ML-r²SCAN and HSE06 gives Hf15OsO32 [P1] a maximum thickness-shear electromechanical coupling coefficient k² of 0.8 %. ML-r²SCAN gives Sr2ScAlTe5 [Cmc2_1] a maximum thickness-shear electromechanical coupling coefficient k² of 0.8 %.